Machine-learning estimates for possibly hypothetical materials (not simulated directly).

ML-DFT-r2SCAN run on W(Mg) alloy at 600 K finished: free energy of solute segregation to grain boundaries = -0.77 eV
ML-DFT-r2SCAN run on Mg4Ir2FeGe (space group #62) finished: predicted band gap E_g = 0.00 eV
ML-r2SCAN+rVV10 with HSE06 band edges run on delafossite PtCoO2(01-12)/rhombohedral CuGaO2(01-12) (remark: this method failed a lab check) finished: electron barrier height = 1.18 eV
ML-DFT-HSE06 run on Ag2SO3 (silver sulphite) (space group #14), oxygen-site nitrogen (remark: further charges may be stable) finished: (0/-1) level relative to the valence band maximum = 0.96 eV
ML-r2SCAN with HSE06 band edges run on ScIr2/Si(001) Schottky contact (remark: this method failed a lab check) finished: electron barrier height = 0.48 eV
ML-HSE06+D3 run on PrSeF (space group P4/nmm) finished: enthalpy of formation = -3.20 eV/atom
ML-r2SCAN on a learned potential's paths run on Zn2SnO4 (zinc orthostannate) (space group #139), vacancy-mediated zinc self-diffusion, ion charge: 2, path: the easiest finished: diffusion energy barrier = 0.56 eV
ML-DFT-r2SCAN run on Sc2Co21B6 (space group #225), Co/Sc site exchange, charge: 0 finished: defect formation energy E_form of a closely spaced antisite pair = 0.27 eV
ML-DFT-r2SCAN run on amorphous Si21.6Mg17.6O60.8 (remark: a learned potential made the glass) finished: predicted band gap E_g including band-tail states = 4.30 eV
ML-DFT-r2SCAN run on Sr(IO3)2 (strontium iodate) (space group #2) finished: enthalpy of formation = -1.14 eV/atom
ML-r2SCAN+rVV10 run on BeSi2Ag4Te2S5 (space group #2) finished: K_0 = 49.8 GPa
ML-r2SCAN+rVV10 run on amorphous Zn48Te38W11In3 oxide (remark: a learned potential made the glass) finished: volumetric mass density = 5.80 g cm⁻³
an ML model of the study of a defect (r2SCAN+rVV10, against HSE06's band edges, with one trapped carrier's self-interaction removed) run on Au2(SeO3)2(SeO4) (space group #36), selenium-site molybdenum (remark: further charges may be stable) finished: ΔE_f of the defect at midgap under optimal growth conditions for its formation = 0.49 eV
an ML model of a dielectric-dependent hybrid + SOC run on SrSn0.5Ge0.5O3/KNbO3 heterojunction, strained to Ba0.5Sr0.5HfO3 (001) (remark: this method failed a lab check) finished: barrier height for holes going from SrSn0.5Ge0.5O3 to KNbO3 = -0.33 eV
ML-r2SCAN+rVV10 run on Na3LaNp2Se6 (space group #12) finished: predicted band gap E_g = 0.96 eV
ML-DFT-r2SCAN run on amorphous Y47Si43N10 oxynitride with 38% N (remark: a learned potential made the glass) finished: formation energy E_f = -2.55 eV/atom